A fitted model's guesses for real and hypothetical materials (not calculations).

With ML-r²SCAN+rVV10, we obtain for In5Ge5Si5AsP4 (Pmn21, no. 31) a rigidity modulus of 44.8 GPa.